Estimates, from a fitted model

# ML-estimated band gap [electron-volts]; ML-estimated energy of formation [eV/at.]; ML-estimated bulk modulus [gigapascals]; ML-estimated thermal conductivity k [W/(m K)]
Cu1.69Zn0.31O | 1.98 -0.73 110 2.54
Sc7Bi6Ge4I3O26 | 2.93 -2.3 89 1.43
NaMn3Ga7Ge3Se20 | 2.34 -0.70 35.4 1.19
V1.9Yb0.1O5 | 2.09 -2.4 67 3.05
Li2CdSi0.3Ge0.7S4 (space group Pmn21) | 3.28 -1.0 46.8 2.24
CaMg3C4S8.16O3.84 | 4.31 -1.2 34.1 2.19
Gd2Sn0.9Bi0.1S5 | 1.61 -1.6 78 1.07
Li6NiBr8 | 3.39 -1.5 24.5 0.93